orthorhombic SrYNiSe3 in No. 63 by ML-r2SCAN => bulk modulus B_0 51 GPa
trigonal GeO2(10-10)/tetragonal ScVO4(100) stack by ML-r2SCAN+rVV10 with HSE06 band edges => ΔE_v (GeO2 relative to ScVO4) -0.7 eV
R-3 La4Ti3O12(0001) on Im-3 IrAs3(100) by ML-r2SCAN+rVV10 with HSE06 band edges => ΔE_v (La4Ti3O12 relative to IrAs3) -3.2 eV
tetragonal HoCoSi in No. 129, paired Ho-on-Co and Co-on-Ho antisites, charge: 0 by ML-r2SCAN => close anti-site pair energy 4.4 eV
La2YTiIn4Ga4 in P-6m2 by ML-r2SCAN => estimated energy band gap 0.0 eV
orthorhombic Nb2Pd3Se8 in No. 55, Pd_Nb by ML-HSE06 (remark: further charges may be stable) => acceptor ionization energy (0/-) 0.8 eV
orthorhombic BaCdSiSe4 in No. 40 by ML-r2SCAN+rVV10 => conduction-band effective mass 0.5 m_0
Pt3Sn(111) on MgAl2O4(001) (spinel structure) by ML-r2SCAN+rVV10 with HSE06 band edges => n-type Schottky barrier 3.9 eV
cubic ordered ZnSe0.25S0.75 in No. 215, Sm_Zn by ML-r2SCAN with HSE06 band edges (remark: further charges may be stable; 4f levels left out) => (+/0) level relative to the valence band maximum 3.0 eV
Mn2ZnIr9 in P4/mmm by ML-r2SCAN => ΔE_f -0.2 eV per atom
orthorhombic Ge3N4 (100) surface in No. 62 by ML-r2SCAN => valence band maximum below the vacuum level 6.0 eV
monoclinic Sr5Sn2 in No. 15 by ML-r2SCAN => estimated energy band gap 0.0 eV
I-42m Cu2CdGeSe4(001) on Fm-3m BaSe(100) by ML-r2SCAN+rVV10 (remark: this method failed a lab check) => work per unit area to separate the interface into two free surfaces 0.6 J m-2
PdGa5/Si(111), with Se segregated at the interface by ML-r2SCAN with HSE06 band edges (remark: this method failed a lab check) => n-type Schottky barrier 0.5 eV
Sn(100) bonded to bixbyite-structured In2O3(110) by ML-r2SCAN+rVV10 with HSE06 band edges => n-type Schottky barrier -0.3 eV
amorphous Si0.42Zn0.31Nb0.14Sn0.13O1.76 by ML-r2SCAN+rVV10 (remark: a learned potential made the glass) => modulus of elasticity 78 GPa
Pt(111) bonded to PbO(001) by ML-r2SCAN+rVV10 (remark: this method failed a lab check) => reversible work per unit area to separate the interface into two free surfaces 1.3 J m-2
hexagonal LaCuGe in No. 189, paired Cu-on-Ge and Ge-on-Cu antisites, charge: 0 by ML-r2SCAN => close anti-site pair energy 1.1 eV
Si1−xGex (x = 0.84375)/GaAs heterojunction, coherently strained to (001)-oriented GaAs by ML-HSE06+SOC (remark: this method failed a lab check) => ΔE_v (Si0.15625Ge0.84375 relative to GaAs) 0.5 eV
SiSnTe2Se in Cc by ML-r2SCAN+rVV10 => m_h 0.7 m_0
monoclinic CsAlSe2 in No. 8 by ML-r2SCAN+rVV10 => ΔE_f -1.3 eV per atom
orthorhombic Na5TlO4 in No. 61 by ML-r2SCAN0 => static dielectric constant ε_0 8
orthorhombic BaSb3O7 in No. 62 by ML-r2SCAN => bulk modulus B_0 65 GPa
P63mc CdS(10-10) on P-421m BaS3(101), fit 2 by ML-r2SCAN+rVV10 with HSE06 band edges => ΔE_v (CdS relative to BaS3) -0.6 eV
trigonal V3Zn5Ni15Pt3 in No. 156 by ML-r2SCAN => ΔE_f -0.2 eV per atom
orthorhombic MgZrSnO4 in No. 62 by ML-r2SCAN+rVV10 => conduction-band effective mass 0.9 m_0
orthorhombic Mg3Mn3Zn3Te2Se7 (010) surface in No. 36, from the bulk band edges by ML-r2SCAN+rVV10 => valence band maximum below the vacuum level 6.0 eV
amorphous Ga0.37Hf0.36Si0.27O1.815 by ML-r2SCAN+rVV10 (remark: a learned potential made the glass) => density 5.9 g/cm3
monolayer WSi2N4 on Td-MoTe2 by ML-r2SCAN+rVV10 => unrelaxed work of separation W_sep 0.3 J m-2
tetragonal KAlTe2 in No. 140, V_Te by an ML model of the study of a defect (r2SCAN+rVV10, against HSE06's band edges) (remark: further charges may be stable) => mid-gap defect formation energy in the most favourable chemical-potential limit 1.7 eV
rhombohedral Mg2Ge3Te5 in No. 160 by ML-HSE06 => estimated energy band gap 1.2 eV
cubic Al16SiAs15 in No. 217 by ML-r2SCAN => bulk modulus B_0 74 GPa